Formula	Space group	Theory	Result
Ga2N5Ta	I4mm	ML-r²SCAN	energy of cohesion 5.01 eV/atom
Li4Si3Sn4Te	P-43m	ML-r²SCAN	net spin moment 0.000 Bohr magnetons per atom